# Neural-network predictions (not first-principles results)

| crystal | space group | functional | ideal solar cell efficiency for a 0.5 μm thick absorber with direct absorption only [%] |
|---|---|---|---|
| K2Rb5Na3Sr5Br20 | Imma, orthorhombic | ML-r²SCAN+rVV10 shifted to the HSE06 gap | 0.0 |
| Rb8H3Cl4F | R-3m, rhombohedral | ML-r²SCAN+rVV10 shifted to the HSE06 gap | 0.0 |
| KMg2ReO6 | P21/c, monoclinic | ML-r²SCAN shifted to the HSE06 gap | 0.6 |
| LaIClF | R3m, rhombohedral | ML-r²SCAN+rVV10 shifted to the HSE06 gap | 0.0 |
| KInF2 | P4/mmm | ML-r²SCAN+rVV10 shifted to the HSE06 gap | 7.3 |
| Ge28H32Cl2CuN8O2 | P-1 | ML-r²SCAN+rVV10 shifted to the HSE06 gap | 9.7 |
| C5H9N2O8Fe | C2221 | ML-r²SCAN+rVV10 shifted to the HSE06 gap | 0.0 |
| Rb2MnU3O11 | P1 | ML-r²SCAN shifted to the HSE06 gap | 4.1 |